Surrogate-model predictions

According to ML-HSE06, a single Te atom replacing Ge adjacent to the Ga_Ge substitutional defect in germanium has a complex binding energy with E_F at mid-gap of 0.83 eV.
At the ML-estimated HSE06 level, one As atom in place of a host N atom and Al at a site normally held by N on neighbouring sites in wurtzite AlN shows a binding energy of the complex formed via Al_N(0) + As_N(0) → Al_N–As_N(0) of 0.88 eV.
At the ML-HSE06 level, a C_O substitution paired with a Be interstitial in hexagonal GeO2 shows a pair binding energy (C_O(0) + Be_i(+2) → C_O–Be_i(+2)) of 0.51 eV.
According to ML-HSE06, a nearest-neighbor pair of zirconium on the silicon site and magnesium replacing a silicon atom in β-Si3N4 has a binding energy of the pair in charge state +1 of 0.71 eV.
According to ML-HSE06, a complex of a boron atom occupying a silicon site and interstitial copper in 4H-SiC (space group P63mc) has an association energy for B_Si(-1) + Cu_i(+1) → B_Si–Cu_i(0) of 1.47 eV.
According to surrogate HSE06, Ba substituting for Al paired with a Ga atom occupying an Al site in α-Al2O3 (space group R-3c) has a pair binding energy (Ba_Al(+1) + Ga_Al(0) → Ba_Al–Ga_Al(+1)) of 0.28 eV.
At the ML-estimated HSE06 level, the Mn interstitial and Si substituting for O on neighbouring sites in fluorite CeO2 shows a fixed-charge binding energy for Si_O(0) + Mn_i(+2) → Si_O–Mn_i(+2) of 1.49 eV.
At the ML-HSE06 level, the O self-interstitial paired with a vanadium interstitial defect in β-Ga2O3 shows a pairing energy ((O_i–vanadium_i) (q = +1) formed from O_i (q = 0) + vanadium_i (q = +1), energy released on pairing) of 2.23 eV.